Estimated by a model fitted to DFT

baddeleyite-type HfO₂, N–vacancy defect pair (N_O–V_Hf); ML-predicted HSE06 (remark: shallow levels aren't counted); (+/3+) defect level above the top of the valence band 1.93 eV
alpha-Al2O3 in R-3c, Se on O's site next to Ta on Al's site; surrogate HSE06 (remark: shallow levels aren't counted); (3+/4+) defect level above the top of the valence band 0.78 eV